Machine-learning estimates, not calculations

Crystal, Theory, Remark, Work of interfacial separation [J/m2]
AuSn (10-10)/orthorhombic SrZrO3 (010), surrogate r2SCAN+rVV10, this method failed a lab check: work of separation, 0.82